Neural-network predictions for real and hypothetical materials:

Task: estimate the ML-r2SCAN+rVV10 result for Al2MgSe4 (space group C2/m) (temperature: 300 K).
Answer: wave-like tunneling share of κ_L in percent 2.1

Q: What does ML-r2SCAN give for Zn(HSeO3)2 (space group P21/c) (at 300 K)?
A: The phonon frequency at which cumulative κ_lat reaches 50% of the total is 42.9 cm⁻¹.